# Output of a DFT surrogate for materials that may not exist (not first-principles results)

Task: estimate the ML-r²SCAN result for monoclinic Zr9InGa2 in C2/m.
Answer: reflectance at 650 nm 57.3 %

Q: What does ML-r²SCAN give for tetragonal TiFe2Pd in P4mm?
A: The reflectance at 650 nm is 58.1 %.

Q: What does ML-r²SCAN give for triclinic HfTa2Nb4Ir in P1?
A: The reflectance at 650 nm is 63.3 %.

Task: estimate the ML-r²SCAN result for Ca2Pt4Zn3Ta in P-4m2.
Answer: reflectance at 650 nm 58.8 %

Q: What does ML-r²SCAN give for triclinic Nb5Ga4 in P1?
A: The reflectance at 650 nm is 54.5 %.

Task: estimate the ML-r²SCAN result for tetragonal YAuAl2 in P4/mmm.
Answer: reflectance at 650 nm 57.7 %

Task: estimate the ML-r²SCAN result for Al4PN in P3m1.
Answer: reflectance at 650 nm 51.8 %

Task: estimate the ML-r²SCAN result for tetragonal Ti3Mo2Sb in P4/mmm.
Answer: reflectance at 650 nm 58.2 %

Q: What does ML-r²SCAN give for monoclinic SrNiSi3 in Cc?
A: The reflectance at 650 nm is 50.3 %.

Task: estimate the ML-r2SCAN+rVV10 result for tetragonal Ag2SnSbLa4 in I4/mmm.
Answer: reflectance at 650 nm 45.2 %

Task: estimate the ML-r²SCAN result for tetragonal BaRuPdGe2 in I-4m2.
Answer: reflectance at 650 nm 48.7 %

Task: estimate the ML-r²SCAN result for Hf6CoPt2Rh7 in Imm2.
Answer: reflectance at 650 nm 52.5 %

Task: estimate the ML-r²SCAN result for hexagonal Zr3Al4In3Ga2 in P-6m2.
Answer: reflectance at 650 nm 57.6 %

Task: estimate the ML-r²SCAN result for Ba7Al3N2 in P2/m.
Answer: reflectance at 650 nm 39.0 %

Q: What does ML-r²SCAN give for tetragonal Hf6CoZn in I4/mmm?
A: The reflectance at 650 nm is 56.2 %.

Q: What does ML-r²SCAN give for LaRuGa4 in Pmma?
A: The reflectance at 650 nm is 54.6 %.

Task: estimate the ML-r²SCAN result for Y3Cu3Al8 in Immm.
Answer: reflectance at 650 nm 58.0 %

Task: estimate the ML-r²SCAN result for monoclinic Ca3Pt2Ge4 in C2/m.
Answer: reflectance at 650 nm 47.7 %

Task: estimate the ML-r²SCAN result for UIr4In in F-43m.
Answer: reflectance at 650 nm 62.2 %

Task: estimate the ML-r²SCAN result for monoclinic Y2Ti8Zn3Rh in C2/m.
Answer: reflectance at 650 nm 56.8 %

Task: estimate the ML-r²SCAN result for tetragonal BaPt2O4 in I41/a.
Answer: reflectance at 650 nm 16.1 %

Q: What does ML-r²SCAN give for tetragonal TaPd6Ag in P4/mmm?
A: The reflectance at 650 nm is 62.8 %.

Task: estimate the ML-r²SCAN result for tetragonal Y2Pt3AgTe4 in P-4m2.
Answer: reflectance at 650 nm 41.3 %

Q: What does ML-r²SCAN give for Hf3CoNi2Al3 in P-62m?
A: The reflectance at 650 nm is 55.5 %.